Ba2Zn3F10 (Cmc21) by ML-r²SCAN+rVV10 → electron band mass 0.5 m_0